{"compound": "BiInO3", "space_group": "P63cm", "system": "In and Bi on each other's sites, charge: 0", "method": "ML-r2SCAN meta-GGA", "formation energy of a pair of neighbouring anti-site defects [eV]": 1.31}
{"compound": "Ba2ZrO4", "space_group": "Pbam", "system": "pair of Zr_Ba and Ba_Zr antisite defects, charge: 0", "method": "ML-r2SCAN meta-GGA", "formation energy of a pair of neighbouring anti-site defects [eV]": 1.90}
{"compound": "C16H12O2S", "space_group": "P-1", "system": "pair of H_S and S_H antisite defects, charge: 0", "method": "ML-r2SCAN meta-GGA", "formation energy of a pair of neighbouring anti-site defects [eV]": 1.39}
{"compound": "La2CdZrS6", "space_group": "Pca21", "system": "pair of Cd_Zr and Zr_Cd antisite defects, charge: 0", "method": "ML-r2SCAN meta-GGA", "formation energy of a pair of neighbouring anti-site defects [eV]": 0.80}
{"compound": "YCo2B2C", "space_group": "I4/mmm", "system": "pair of B_Co and Co_B antisite defects, charge: 0", "method": "ML-r2SCAN meta-GGA", "formation energy of a pair of neighbouring anti-site defects [eV]": 3.15}
{"compound": "Sc6Ti2Cr2FeP4", "space_group": "Amm2", "system": "pair of Cr_Ti and Ti_Cr antisite defects, charge: 0", "method": "ML-r2SCAN meta-GGA", "formation energy of a pair of neighbouring anti-site defects [eV]": 0.66}
{"compound": "Ga2Ge2O7", "space_group": "C2/m", "system": "pair of Ge_Ga and Ga_Ge antisite defects, charge: 0", "method": "ML-r2SCAN meta-GGA", "formation energy of a pair of neighbouring anti-site defects [eV]": 1.18}
{"compound": "Ba2GeSiP4", "space_group": "Cmc21", "system": "Si and Ba on each other's sites, charge: 0", "method": "ML-r2SCAN meta-GGA", "formation energy of a pair of neighbouring anti-site defects [eV]": 3.68}
{"compound": "Y3Pd4Ge4", "space_group": "Immm", "system": "Ge and Y on each other's sites, charge: 0", "method": "ML-r2SCAN meta-GGA", "formation energy of a pair of neighbouring anti-site defects [eV]": 3.44}
{"compound": "BiTaO4", "space_group": "P-1", "system": "Bi and Ta on each other's sites, charge: 0", "method": "ML-r2SCAN meta-GGA", "formation energy of a pair of neighbouring anti-site defects [eV]": 2.30}
{"compound": "Ir2Si", "space_group": "Pnma", "system": "pair of Ir_Si and Si_Ir antisite defects, charge: 0", "method": "ML-r2SCAN meta-GGA", "formation energy of a pair of neighbouring anti-site defects [eV]": 2.50}
{"compound": "Mn3Fe2Si15Pd", "space_group": "P4/nmm", "system": "pair of Fe_Si and Si_Fe antisite defects, charge: 0", "method": "ML-r2SCAN meta-GGA", "formation energy of a pair of neighbouring anti-site defects [eV]": 2.23}